Estimated by a model fitted to DFT

MgWO$_{4}$ (010) [P2/c] with a V$_{3}$Ge (100) [Pm$\bar{3}$n] overlayer by estimated r2SCAN+rVV10 (remark: this method failed a lab check: work of separation) => ideal work of separation (W$_{sep}$) 1.73 J/m²
CaF$_{2}$ (110) [Fm$\bar{3}$m] with an YGe$_{3}$ (021) [Cmcm] overlayer by estimated r2SCAN+rVV10 (remark: this method failed a lab check: work of separation) => ideal work of separation (W$_{sep}$) 0.4 J/m²
TiS$_{2}$ (0001) [P$\bar{3}$m1] with a Co$_{2}$FeSi (111) [Fm$\bar{3}$m] overlayer by estimated r2SCAN+rVV10 (remark: this method failed a lab check: work of separation) => ideal work of separation (W$_{sep}$) 2.84 J/m²
Fm-3m CoSi2(111) on I4/mmm Sr2ZnN2(001) by estimated r2SCAN+rVV10 (remark: this method failed a lab check: work of separation) => ideal work of separation (W$_{sep}$) 1.08 J/m²